Surrogate-model predictions

[ML-estimated r2SCAN+rVV10] film of fcc lead(100) on orthorhombic antiperovskite Sr3SiO(010) (remark: this method failed a lab check: work of separation): work of separation = 0.96 J/m²
[ML-estimated r2SCAN+rVV10] Fm-3m PaN(100) on Fm-3m Cu(111): work of separation = 2.29 J/m²